Calculated results with some random noise added

Calculations on interstitial H next to interstitial H in rutile TiO2 [P42/mnm] with approximate HSE06 (remark: sensitive to the host's soft mode) yield a binding energy (positive if they attract) (H_i(0) + H_i(0) → H_i–H_i(0)) of -0.24 eV.
Calculations on the titanium-germanium pair (Ti(Si)–Ge(Si)) in 4H-silicon carbide with approximate HSE06 yield a binding energy (positive if they attract) (Ge_Si(0) + Ti_Si(-1) → Ge_Si–Ti_Si(-1)) of -0.3 eV.
With approximate HSE06, we obtain for the vacancy-nitrogen pair (V(O)–N(O)) in hexagonal lanthanum oxide (remark: a level of N_O–v_O may be missing) a binding energy (positive if they attract) (N_O(-1) + v_O(+2) → N_O–v_O(+1)) of 0.22 eV.
Calculations on the germanium-germanium pair (Ge(Si)–Ge(Si)) in α-quartz silica [P3221] with approximate HSE06 yield a binding energy (positive if they attract) (Ge_Si(0) + Ge_Si(0) → Ge_Si–Ge_Si(0)) of 0.13 eV.
With approximate HSE06, we obtain for the rhenium-nitrogen pair (Re(Mo)–N(S)) in 2H-molybdenum disulfide (remark: the donor level of Re_Mo is probably too deep) a binding energy (positive if they attract) (between neutral defects) of 1.43 eV.
With approximate HSE06, we obtain for the tantalum-scandium pair (Ta(Hf)–Sc(Hf)) in m-hafnium oxide a binding energy (positive if they attract) (Fermi level at mid-gap) of 0.32 eV.
With approximate HSE06, we obtain for the silicon-sulfur pair (Si(Ga)–S(As)) in CuAu-type In0.5Ga0.5As (ordered alloy) a binding energy (positive if they attract) (S_As(+1) + Si_Ga(+1) → S_As–Si_Ga(+2)) of 0.48 eV.
With approximate HSE06, we obtain for the silicon-nitrogen pair (Si(Sc)–N(O)) in cubic scandium oxide a binding energy (positive if they attract) (N_O(-1) + Si_Sc(-1) → N_O–Si_Sc(-2)) of 0.08 eV.
With approximate HSE06, we obtain for Hf on Al's site next to S on N's site in wurtzite AlN [P63mc] a binding energy (positive if they attract) (Hf_Al(0) + S_N(0) → Hf_Al–S_N(0)) of 1.14 eV.
With approximate HSE06, we obtain for the antimony-antimony pair (Sb(Sn)–Sb(Sn)) in tetragonal rutile tin dioxide a binding energy (positive if they attract) (Sb_Sn(+1) + Sb_Sn(+1) → Sb_Sn–Sb_Sn(+2)) of -0.67 eV.
With approximate HSE06, we obtain for the vacancy-zinc pair (V(Ga)–Zn(Ga)) in IGZO (InGaZnO4) [P2/m] (ordered alloy) (remark: Zn_Ga–v_Ga(-4) may not be converged; v_Ga can rearrange into a lower defect) a binding energy (positive if they attract) (Zn_Ga(-1) + v_Ga(-3) → Zn_Ga–v_Ga(-4)) of -2 eV.
Calculations on C on N's site next to C on N's site in beta-Si3N4 [P63/m] with approximate HSE06 yield a binding energy (positive if they attract) (Fermi level at the conduction band's bottom) of -0.94 eV.
With approximate HSE06, we obtain for the zinc-nitrogen pair (Zn(Ga)–N(As)) in zinc blende gallium arsenide [F-43m] a binding energy (positive if they attract) (Fermi level at the conduction band's bottom) of 0.03 eV.
With approximate HSE06, we obtain for the fluorine-phosphorus pair (F(i)–P(Si)) in zinc blende Si0.5Ge0.5 (ordered alloy) (remark: P_Si(+1) can rearrange into a lower defect; F_i can rearrange into a lower defect) a binding energy (positive if they attract) (P_Si(+1) + F_i(-1) → P_Si–F_i(0)) of 0.11 eV.
Calculations on the aluminum-aluminum pair (Al(Zn)–Al(Zn)) in zinc blende ZnTe with approximate HSE06 yield a binding energy (positive if they attract) (Al_Zn(+1) + Al_Zn(+1) + 2 e⁻ → Al_Zn–Al_Zn(0)) of 0.5 eV.
With approximate HSE06, we obtain for the zinc-tellurium pair (Zn(Si)–Te(Si)) in c-silicon a binding energy (positive if they attract) (between neutral defects) of 3.56 eV.
With approximate HSE06, we obtain for the vacancy-indium pair (V(N)–In(Ga)) in alpha-gallium nitride a binding energy (positive if they attract) (In_Ga(0) + v_N(+2) → In_Ga–v_N(+2)) of 0.44 eV.
Calculations on a tungsten–selenium divacancy (V(W)–V(Se)) in 2H-tungsten diselenide [P63/mmc] with approximate HSE06 (remark: the host may rearrange around v_Se–v_W(-2)) yield a binding energy (positive if they attract) (v_Se(0) + v_W(-2) → v_Se–v_W(-2)) of 1.98 eV.
Calculations on the nitrogen-nitrogen pair (N(O)–N(O)) in zircon-type ZrSiO4 with approximate HSE06 yield a binding energy (positive if they attract) (between neutral defects) of 1.58 eV.
With approximate HSE06, we obtain for the magnesium-gallium pair (Mg(Zr)–Ga(Zr)) in baddeleyite (zirconia) a binding energy (positive if they attract) (Fermi level at the conduction band's bottom) of -0.26 eV.
Calculations on the titanium-carbon pair (Ti(Al)–C(Al)) in alpha-alumina [R-3c] with approximate HSE06 (remark: C_Al–Ti_Al(-4) has rearranged away from the named sites; the host may rearrange around C_Al–Ti_Al(-4); the host may rearrange around C_Al(-3)) yield a binding energy (positive if they attract) (C_Al(-3) + Ti_Al(-1) → C_Al–Ti_Al(-4)) of 1.4 eV.
With approximate HSE06, we obtain for the vacancy-nitrogen pair (V(O)–N(O)) in beta-gallium oxide [C2/m] a binding energy (positive if they attract) (between neutral defects) of 0.69 eV.
Calculations on the sodium-fluorine pair (Na(Sn)–F(O)) in romarchite (tin monoxide) with approximate HSE06 yield a binding energy (positive if they attract) (F_O(+1) + Na_Sn(-1) → F_O–Na_Sn(0)) of 0.31 eV.
With approximate HSE06, we obtain for In on Cd's site next to interstitial H in zinc-blende CdTe [F-43m] a binding energy (positive if they attract) (Fermi level at the conduction band's bottom) of 0.74 eV.